Machine-learning estimates, not calculations

Formula & Symmetry & System & Method & Remark & Result \\
\hline
alpha-Al2O3 & - & Y substituting for Al and Li at a site normally held by Al side by side & estimated HSE06 & shallow levels aren't counted & ε(-1/-2) referenced to the valence band edge 1.76 eV \\
polar orthorhombic HfO2 & Pca21 & complex of an Ag_Hf substitution and Sc on the Hf site & ML-estimated HSE06 & - & binding energy (positive if they attract) (Ag_Hf(-2) + Sc_Hf(-1) → Ag_Hf–Sc_Hf(-3)) -0.13 eV \\
quartz-type GeO2 & - & Co interstitial [+1] & ML-HSE06 & - & migration barrier 0.23 eV \\
hafnon (HfSiO4) & - & first-neighbour pair formed by one Fe atom in an interstitial position and Sr on the Hf sublattice & ML-predicted HSE06 & - & neutral complex dissociation energy 6.93 eV \\
sphalerite (ZnS) & - & one W atom in place of a host Zn atom with an empty S lattice site as its nearest neighbour & surrogate HSE06 & - & neutral complex dissociation energy 1.37 eV \\
rock-salt MgO & - & Cl on O's site next to Re on Mg's site & ML-predicted HSE06 & - & neutral binding energy 1.65 eV \\
cubic BN & - & complex of beryllium at a boron site and titanium substituting for boron & ML-estimated HSE06 & - & binding energy evaluated at the valence band's top 0.86 eV \\
HfZrO4 & Pc & substitutional Ta on the Zr site paired with one F atom in place of a host O atom at nearest-neighbour distance, an ordered alloy & estimated HSE06 & - & binding energy, neutral complex from neutral partners 0.34 eV \\
C & Fd-3m & B-on-C substitution directly beside the Ni_i defect & estimated HSE06 & - & binding energy with pair and constituents neutral 3.84 eV \\
4H-SiC & - & nearest-neighbor pair of an extra, interstitial Li atom and Mg on the Si site & ML-estimated HSE06 & - & binding energy of the neutral pair 3.62 eV \\
ZB GaAs & - & Si_Ga-Fe_i complex & ML-estimated HSE06 & shallow levels aren't counted & +2/+1 level, VBM-referenced 0.37 eV \\
bulk 2H-MoS2 & - & nearest-neighbor pair of an oxygen atom at an interstitial site and a germanium atom occupying a molybdenum site & ML-HSE06 & - & binding energy evaluated at the valence band's top 0.22 eV \\
wurtzite GaN & - & complex of Ca in place of one Ga atom and Y at a Ga site & ML-HSE06 & shallow levels aren't counted & transition level above valence band (0/-1) 0.55 eV \\
anatase (TiO2) & - & nearest-neighbour pair of an interstitial Co atom and Nb occupying one Ti site & ML-HSE06 & shallow levels aren't counted & transition level above valence band (+4/+3) 1.41 eV \\
monoclinic zirconium oxide & - & B-for-Zr substitution adjacent to a vanadium interstitial & ML-hybrid DFT (HSE06) & - & binding energy (positive if they attract) (B_Zr(-1) + vanadium_i(0) → B_Zr–vanadium_i(-1)) 1.59 eV \\
alpha-quartz SiO2 & P3221 & niobium substituting for silicon next to a zirconium atom occupying a silicon site & estimated HSE06 & - & binding energy of the pair in charge state 0 0.25 eV \\